Surrogate-model predictions for known or invented materials:

ML-r2SCAN+rVV10 with HSE06 band edges run on rhombohedral NaLuS2 (10-14) on orthorhombic AlGaN2 (100) [wurtzite (11-20)] finished: valence offset (film less substrate) = 0.01 eV
ML-r2SCAN+rVV10 with HSE06 band edges run on hexagonal YSi2 (10-10) on an orthorhombic Sn2S3 (001) substrate (remark: this method failed a lab check) finished: electron barrier = 0.42 eV
ML-HSE06+SOC run on Al0.6875In0.3125N/AlN heterojunction, pseudomorphic on AlN(0001) (remark: this method failed a lab check) finished: electron barrier from the first layer into the second = 1.71 eV
ML-DFT (r2SCAN) run on HfO2–largely disordered Cd3Al interface (remark: a learned potential made the glass; this method failed a lab check) finished: effective work function = 3.66 eV
ML-r2SCAN+rVV10 with HSE06 band edges run on Rh (111)–M′-fergusonite-structured YTaO4 (010) interface finished: electron barrier = 1.51 eV
ML-RPBE run on In2PtAgSb2 [P21/m], (11-2) surface finished: adsorption energy of H by RPBE = 0.14 eV
ML-DFT (r2SCAN) run on Mo7C3 [P63mc, No. 186] finished: shear modulus = 126 GPa
an ML model of a dielectric-dependent hybrid+SOC run on β-Al0.5In0.25Ga1.25O3/β-Al1.5In0.5O3 on β-Ga2O3(−201) (remark: this method failed a lab check) finished: hole barrier from the first layer into the second = 0.20 eV
ML-hybrid DFT (HSE06) run on CdHg4TeSe4 [I-4m2, No. 119] finished: predicted band gap = 0.00 eV
ML-r2SCAN+rVV10 run on non-crystalline SiN0.136 (2.399 g/cm3) (remark: a learned potential made the glass) finished: formation energy = 0.06 eV/atom
ML-r2SCAN+rVV10 run on Os (0001)–SiC (110) (zinc blende type) interface (remark: this method failed a lab check) finished: work of separation = 4.00 J/m²
ML-RPBE run on Ga2RhZr [Cmcm, No. 63], (010) surface finished: adsorption energy of S by RPBE = -1.78 eV
ML-DFT (r2SCAN) run on WMnNdNaO6 [P21, No. 4] (remark: 4f levels left out) finished: predicted band gap = 1.78 eV
ML-hybrid DFT (HSE06) run on Sb2Ti2O7 [C2/m, No. 12], v_O center (remark: further charges may be stable) finished: transition level above valence band (0/-1) = 2.76 eV
ML-r2SCAN with HSE06 band edges run on GeS2O6 [P21/c, No. 14], As_Ge center, under the most favorable growth conditions for the defect (remark: further charges may be stable) finished: formation energy with Fermi level in mid gap = 1.45 eV
ML-HSE06+SOC run on Zn0.3125Cd0.6875Se/InP on InP(001) (remark: this method failed a lab check) finished: electron barrier from the first layer into the second = 0.16 eV
ML-DFT (r2SCAN) run on ZnHfS3O12 [P21212, No. 18] finished: electronic permittivity by r2SCAN = 2.69
ML-HSE06+SOC run on AlSb0.5As0.5/Al0.75Ga0.25As0.3125Sb0.6875 heterojunction, pseudomorphic on InP(001) (remark: this method failed a lab check) finished: hole barrier from the first layer into the second = -0.35 eV
ML-r2SCAN+rVV10 with HSE06 band edges run on Fm-3m TbAs(100) on I41/a BaWO4(001) (remark: this method failed a lab check; 4f levels left out) finished: electron barrier = 1.43 eV
ML-DFT (r2SCAN) run on non-crystalline Ga-Zn-W-O (cation ratio Ga:Zn:W = 82:9:9) (remark: a learned potential made the glass) finished: static dielectric constant = 11.4
ML-r2SCAN+rVV10 run on tetragonal RuO2 (110)/hexagonal NbB2 (10-11) (remark: this method failed a lab check) finished: work of separation = 2.62 J/m²
ML-r2SCAN+rVV10 run on orthorhombic Pd3S (001)/rhombohedral BaGeF6 (11-20) (remark: this method failed a lab check) finished: work of separation = 0.41 J/m²
ML-r2SCAN+rVV10 with HSE06 band edges run on cubic CaO (100) on tetragonal MgGeP2 (001) finished: valence offset (film less substrate) = -1.77 eV
ML-HSE06+SOC run on Ge0.03125Si0.96875/Si heterojunction, pseudomorphic on Si0.25Ge0.75(001) (remark: this method failed a lab check) finished: hole barrier from the first layer into the second = 0.01 eV
an ML model of a dielectric-dependent hybrid+SOC run on β-AlGa0.75In0.25O3/β-In0.5Al0.5GaO3 heterojunction, pseudomorphic on β-Al0.25Ga1.75O3(−201) (remark: this method failed a lab check) finished: electron barrier from the first layer into the second = -0.55 eV
ML-r2SCAN+U run on WTa2O6 [P42/mnm] finished: predicted band gap = 0.55 eV
ML-DFT (r2SCAN) run on BaTe2 [C2/m, No. 12] finished: mean lattice thermal conductivity with one isotope of each element at 300 K by the Boltzmann equation in r2SCAN = 1.31 W/(m K)
ML-DFT (r2SCAN) run on Al2ScTi2 [Cmmm, No. 65], (210) surface finished: surface energy = 1.74 J/m2
ML-DFT (r2SCAN) run on NbV2 [Cmcm] finished: plasma frequency = 3.77 eV
ML-r2SCAN with HSE06 band edges run on NbO(AsO4) [P4/n], Mn on Nb's site (remark: further charges may be stable) finished: transition level above valence band (+1/0) = 1.32 eV
ML-r2SCAN+rVV10 run on non-crystalline Hf22.6Si13.6Al2.7O30.6N30.6 (remark: a learned potential made the glass) finished: Young's modulus = 158 GPa
ML-DFT (r2SCAN) run on TaO5P [C2, No. 5], (001) surface finished: ionization energy = 9.02 eV